Estimated by a model fitted to DFT

Crystal & Space group & Case & Functional & Binding energy (positive if they attract) (Si_O(0) + v_O(+2) → Si_O–v_O(+2)) [eV] \\
\hline
hafnium oxide & Pca2₁, no. 29 & Si–vacancy complex (Si_O–V_O) & estimated hybrid DFT (HSE06) & 1.65 \\